Neural-network predictions

[ML-r²SCAN shifted to the HSE06 gap] Sr₅Al₂Si₃O₁₄ (C2/c): efficiency of an ideal solar cell 0.5 μm thick by direct absorption = 0 %
[ML-r²SCAN+U] ZnFe₄O₈ (R3̄m): volume = 11 Å³/atom
[ML-DFT-r2SCAN] CaMgZr₅In (P1): resistivity times mean free path = 29 ×10⁻¹⁶ Ω m²
[ML-DFT-r2SCAN] Sr3Mg2Pd2HfAl (Amm2): mean interband ε2 from 800 to 2500 nm = 37
[ML-DFT-r2SCAN] Al4Zn2PIO13 (P-1): elastic constant (C11) = 250 GPa
[ML-r²SCAN+rVV10] S₁₄H₁₀F₂Ba₂ (I4̄m2): electron mass (along c) = 1.4 m_e
[ML-r²SCAN+rVV10 with HSE06 band edges] Pnma YCuS2(001) on I-42d AgGaSe2(101): conduction offset (film less substrate) = 0.8 eV
[ML-DFT-r2SCAN] Ra₂V₃Sb₄Mo (P4̄2m): volume = 28 Å³/atom